Surrogate-model predictions

At the surrogate r2SCAN level, interstitial nitrogen diffusion in cubic Si (Fd3̄m) (diamond-cubic, charge state 0) shows a migration barrier of 1.06 eV.
At the ML-HSE06 level, interstitial chromium diffusion in hexagonal SiC (P6₃mc) (4H, charge state +3) shows a migration barrier of 3.13 eV.